Machine-learning estimates, not calculations

We ran ML-predicted r2SCAN+rVV10 on cubic Nb3Sn(100) deposited on marcasite-type CuSe2(010) and found that its work of separation is 3.33 J/m².